- amorphous silicon magnesium titanium oxynitride (Si$_{0.61}$Mg$_{0.34}$Ti$_{0.05}$O$_{1.166}$N$_{0.329}$): ML-r2SCAN (remark: a learned potential made the glass) formation energy -2.48 eV atom⁻¹
- BaMgRu$_2$ (#166): ML-r2SCAN bulk modulus 54 GPa
- ZnSnSiO$_5$ (#15): ML-r²SCAN+rVV10 effective hole mass 3.18 m_0
- BaSr$_3$Pd$_2$O$_4$F$_4$ (#99): ML-HSE06 predicted bandgap energy 1.19 eV
- a-Si$_{0.67}$Sc$_{0.15}$Ta$_{0.13}$La$_{0.05}$O$_{1.96}$: ML-r²SCAN with HSE06's shift (remark: a learned potential made the glass; this method failed a lab check) predicted optical gap E$_{opt}$ from Tauc extrapolation 5.69 eV
- Rb2Sn(SeH)6 (R-3): ML-r²SCAN+rVV10 bulk modulus 14.3 GPa
- scandium vanadate (ScVO$_4$) (#141), $\mathrm{Nb_{V}}$: ML-HSE06 (remark: further charges may be stable) (0/+1) level relative to the valence band maximum 0.80 eV
- W(110)/rock salt-type KCl(001) stack: ML-r²SCAN+rVV10 with HSE06 band edges n-type Schottky barrier 2.47 eV
- Sr$_4$Ca$_2$As$_6$Ru$_6$N$_3$ (#25), (211) slab: ML-r2SCAN work function 3.57 eV
- YPd$_5$Al$_2$ (#139), (001) slab: ML-r2SCAN specific surface energy 1.63 J/m2
- InGaBi$_2$Se$_4$ (#12): ML-r²SCAN+rVV10 (remark: without LO-TO splitting) highest-frequency Γ mode without LO–TO splitting 199 cm⁻¹
- Ho$_2$MnOs$_3$ (#166): ML-r2SCAN (remark: 4f levels left out) predicted bandgap energy 0.00 eV
- yttrium tantalate (YTaO$_4$) (#15), (010) slab: ML-LDA valence band maximum below the vacuum level 7.88 eV
- In0.125Al0.625Ga0.25N/AlN on GaN(10−10): ML-HSE06 + spin-orbit coupling (remark: this method failed a lab check) VBM of In$_{0.125}$Al$_{0.625}$Ga$_{0.25}$N relative to AlN 0.33 eV
- In(NO3)3 (Cc), Mg on In's site: ML-r²SCAN with HSE06 band edges (remark: further charges may be stable) (-1/0) level relative to the valence band maximum 1.76 eV
- crystalline HfAlC$_2$/a-ZrO$_2$ stack: ML-r2SCAN (remark: a learned potential made the glass) unrelaxed work of separation 3.66 J/m2
- amorphous La61Zr35Ti4 oxide: ML-r²SCAN+rVV10 (remark: a learned potential made the glass) mass density (ρ) 5.92 g/cc
- Ca$_2$PtCuN (#123): ML-r²SCAN, quasi-harmonic to first order α$_V$/3 at 300 K (r2SCAN) 12.2 10⁻⁶/K
- rhombohedral RbSmSe$_2$(0001) deposited on hexagonal WSe$_2$(0001): ML-r²SCAN+rVV10 with HSE06 band edges (remark: 4f levels left out) VBM of RbSmSe$_2$ relative to WSe$_2$ 1.09 eV
- single-layer arsenene contacted by CoSi$_2$(111): ML-r²SCAN+rVV10 unrelaxed work of separation W$_{sep}$ 0.79 J/m2
- Zn(0001)/In$_2$O$_3$(0001) (corundum type) stack: ML-r²SCAN+rVV10 with HSE06 band edges n-type Schottky barrier -0.38 eV
- LaMg$_{11}$Ga$_{10}$ (#63): ML-r2SCAN intrinsic resistivity at 300 K 33.7 μΩ cm
- Be2InAlO6 (P21/c), (010) surface, from the bulk band edges: ML-HSE06 valence band maximum below the vacuum level 8.16 eV
- face-centered cubic silver, dilute Si impurity: ML-r2SCAN solution enthalpy referenced to the pure solute element 0.88 eV
- ScIr/β-Ga$_2$O$_3$($\bar{2}$01): ML-r²SCAN with HSE06 band edges (remark: this method failed a lab check) n-type Schottky barrier -0.26 eV
- a-Al$_{0.52}$Si$_{0.33}$Ta$_{0.13}$Ti$_{0.02}$O$_{1.81}$: ML-HSE06 (remark: a learned potential made the glass) predicted E$_g$ including tail states 4.91 eV
- YS on Si(001): ML-r2SCAN interfacial energy 0.73 J/m2
- Mo host with In solute at T = 800 K: ML-r2SCAN Gibbs energy of GB segregation -0.90 eV
- K$_2$LiLa$_3$B$_4$Mo$_4$O$_{17}$ (#3): ML-r²SCAN+rVV10 predicted bandgap energy 0.97 eV
- K4Ca(CN2)3 (Im-3m), (100) surface: ML-r²SCAN+rVV10 valence band maximum below the vacuum level 2.85 eV
- monolayer GeS on Au(111): ML-r²SCAN+rVV10 unrelaxed work of separation W$_{sep}$ 0.82 J/m2
- Na3TaSe4 (C2/c): ML-HSE06 predicted bandgap energy 2.66 eV